Compound; Symmetry; Case; Functional; Remark; Result
ScPd/Ga2AsSb(001) Schottky junction; -; -; ML-r2SCAN; -; interfacial energy γ 0.1 J/m^2
BaO4W; I41/a, No. 88; Cl substitutional on O; ML-r²SCAN with HSE06 band edges; further charges may be stable; (+/0) defect level above the top of the valence band 4.0 eV
As4Ta3(0001); P63/m, No. 176; -; ML-r2SCAN; -; work function 4.7 eV
HfMgPt2; Cmcm, No. 63; -; ML-r2SCAN; -; Drude plasma frequency 4.6 eV
MnS(211); P4/nmm, No. 129; -; ML-r²SCAN+rVV10; -; surface energy 0.6 J/m^2
CrO4V2; R3m, No. 160; -; ML-r2SCAN; -; orientation-averaged linear expansion coefficient α(300 K) 6 ppm/K
Ta4Ir5Zn; P4/mmm; -; ML-r2SCAN; -; Drude plasma frequency 6.6 eV
Na2S3SeSn2; P3m1, No. 156; -; ML-r2SCAN; -; me* 0.4 mₑ
Sb(01-12)/monolayer BiOBr junction; -; -; ML-r²SCAN+rVV10 with HSE06 band edges; this method failed a lab check; electron barrier height -0.3 eV
PtBi on Ga2AsSb(110); -; -; ML-r2SCAN; -; interfacial energy γ 0.3 J/m^2
ZnSF2; R3; -; ML-r2SCAN; -; ΔHf -1.8 eV/atom
Sc3CoC4/β-Ga2O3(100) Schottky junction; -; -; ML-r²SCAN with HSE06 band edges; this method failed a lab check; electron barrier height 0.0 eV